Machine-learning estimates, not calculations

P6/mmm YCo5(10-10) on Pm-3m HfRu(110) / ML-predicted r²SCAN+rVV10 / W_sep: 4.33 J m⁻²
NdCuS2(001) covered by RbSmO2(0001) / ML-predicted r²SCAN+rVV10 / W_sep: 0.56 J m⁻²